Values estimated by a neural network for real and hypothetical materials

Task: estimate the ML-r2SCAN result for YHf2P2 [P4/nmm].
Answer: Debye characteristic temperature 345 K

Task: estimate the ML-r2SCAN result for Ba2Pd6SbAs [R-3m].
Answer: imaginary dielectric function ε2 (interband only) at 1 eV 18.7

Task: estimate the ML-r2SCAN result for Ca2HfO4 [P42/ncm].
Answer: predicted band-gap deformation potential dE_g/d ln V -1.24 eV

Q: What does ML-r2SCAN give for ZnTeO4 [Cmcm] (at 300 K)?
A: The lattice thermal diffusivity is 2.12 mm²/s.